Estimated by a model fitted to DFT

H-phase Ti₂AlN(0001) on cubic hafnium nitride (100)
functional: surrogate r²SCAN+rVV10
work of separation W_sep: 2.83 J/m2

tetragonal silver tetrafluoroaurate (100) on tetragonal barium molybdate (001)
functional: surrogate r²SCAN+rVV10
work of separation W_sep: 0.57 J/m2

P4132 Mo3Al2C(100) on Pbcn Mo2C(111)
functional: surrogate r²SCAN+rVV10
work of separation W_sep: 5.23 J/m2

cubic iridium(100) on trigonal calcium metaantimonate (101̄1)
functional: surrogate r²SCAN+rVV10
remark: this method failed a lab check: work of separation
work of separation W_sep: 2 J/m2

bcc chromium(100) on cubic lanthanum hexaboride (111)
functional: surrogate r²SCAN+rVV10
work of separation W_sep: 2.07 J/m2

orthorhombic FeAl₆(001) on face-centered cubic platinum(111)
functional: surrogate r²SCAN+rVV10
work of separation W_sep: 4.89 J/m2

1T-PtTe₂(0001) on hexagonal Ba₄Ta₂O₉(0001)
functional: surrogate r²SCAN+rVV10
remark: this method failed a lab check: work of separation
work of separation W_sep: 0.32 J/m2

orthorhombic YCuS₂(100) on α-Ge₃N₄(101̄0)
functional: surrogate r²SCAN+rVV10
work of separation W_sep: 1.6 J/m2

Fm-3m Cu(111) on I41/amd YSi2(103)
functional: surrogate r²SCAN+rVV10
work of separation W_sep: 2.39 J/m2

tetragonal tin(100) on B1 lithium fluoride (100)
functional: surrogate r²SCAN+rVV10
remark: this method failed a lab check: work of separation
work of separation W_sep: 0.28 J/m2

P63/mmc RhTe(10-10) on C2/m Ga2O3(100)
functional: surrogate r²SCAN+rVV10
remark: this method failed a lab check: work of separation
work of separation W_sep: 0.33 J/m2

P42/mbc SeO2(100) on I-42d AgAlS2(110)
functional: surrogate r²SCAN+rVV10
work of separation W_sep: 0.56 J/m2

CsCl-type ErMg(100) on rhombohedral antimony triiodide (0001)
functional: surrogate r²SCAN+rVV10
remark: this method failed a lab check: work of separation
work of separation W_sep: 2.26 J/m2

α-W(100) on emplectite BiCuS₂(001)
functional: surrogate r²SCAN+rVV10
remark: this method failed a lab check: work of separation
work of separation W_sep: 3.16 J/m2

Pm-3m RbCaF3(110) on F-43m SiC(110)
functional: surrogate r²SCAN+rVV10
work of separation W_sep: 1.65 J/m2

Cmcm CrB(021) on P6/mmm VB2(10-11)
functional: surrogate r²SCAN+rVV10
work of separation W_sep: 5.3 J/m2

tetragonal tungsten disilicide (001) on tetragonal ditungsten boride (101)
functional: surrogate r²SCAN+rVV10
work of separation W_sep: 4.7 J/m2

C15 PrPt₂(110) on cubic sodium chloride (110)
functional: surrogate r²SCAN+rVV10
remark: this method failed a lab check: work of separation
work of separation W_sep: 0.85 J/m2

gallium(010) on top of titanium disilicide (010) (C49 structure)
functional: surrogate r²SCAN+rVV10
remark: this method has passed no lab check, and failed one on pairs that react
work of separation W_sep: 2.16 J/m2

hexagonal nickel arsenide (101̄0) on cubic beryllium selenide (100)
functional: surrogate r²SCAN+rVV10
remark: this method failed a lab check: work of separation
work of separation W_sep: 0.58 J/m2

hexagonal niobium diboride (101̄1) on tetragonal dititanium nitride (110)
functional: surrogate r²SCAN+rVV10
work of separation W_sep: 4.13 J/m2

P63/mmc Ti(10-11) on P42/nmc HfO2(101)
functional: surrogate r²SCAN+rVV10
remark: this method failed a lab check: work of separation
work of separation W_sep: 2.57 J/m2

Fm-3m NiSi2(110) on R-3m PtCoO2(0001)
functional: surrogate r²SCAN+rVV10
work of separation W_sep: 5.55 J/m2

hexagonal Ta₅N₆(0001) on trigonal tantalum hemicarbide (101̄0)
functional: surrogate r²SCAN+rVV10
work of separation W_sep: 4.54 J/m2